{"formula": "cubic TiRu (100) on a 1T'-MoTe2 (001) substrate", "xc": "ML-r2SCAN+rVV10", "remark": "this method failed a lab check", "work of separation [J/m²]": 2.13}
{"formula": "amorphous Si0.51Sr0.28La0.21O1.61", "xc": "ML-r2SCAN meta-GGA", "remark": "a learned potential made the glass", "estimated gap with tail states [eV]": 4.43}
{"formula": "KSc3TcC2O11", "sg": "C2", "xc": "ML-r2SCAN meta-GGA", "estimated band gap [eV]": 1.90}
{"formula": "ordered Sr2MgGeI0.5Cl1.5", "sg": "P1", "xc": "ML-r2SCAN+rVV10", "estimated band gap [eV]": 0.94}
{"formula": "ML ZrSe2 contacted by Ta2Se", "xc": "ML-r2SCAN+rVV10", "unrelaxed work of separation [J/m²]": 0.41}
{"formula": "SrFe4O7", "sg": "P6_3/m", "case": "(30-31) surface plane, from the bulk band edges", "xc": "ML-r2SCAN+U", "ionization potential [eV]": 5.77}
{"formula": "Pd3Be/a-SiO2", "xc": "ML-r2SCAN meta-GGA", "remark": "a learned potential made the glass; this method failed a lab check", "effective work function [eV]": 4.62}
{"formula": "molybdenum(IV) selenide", "sg": "P6_3/mmc", "case": "Mn substituting for Mo", "xc": "an ML model of the study of a defect (r2SCAN+rVV10, against HSE06's band edges)", "remark": "further charges may be stable", "defect's formation energy in mid-gap, under the growth that favours it [eV]": 1.50}